Output of a DFT surrogate (not calculations).

ML-r²SCAN run on monoclinic Tl6Sb4TeS10 (Cc), neutral S vacancy (V_S), at the S-rich extreme finished: defect formation energy = 1.3 eV
ML-r²SCAN run on CsBa(O2)2 (I41/amd), neutral O vacancy, O-rich finished: defect formation energy = -0.1 eV